Cu2GeHgS4 (Pmn2_1, orthorhombic), missing Hg atom, in the growth that favours it most | ML-r2SCAN with HSE06 band edges (remark: further charges may be stable) | ΔHf (EF = E_VBM + Eg/2) 1.13 eV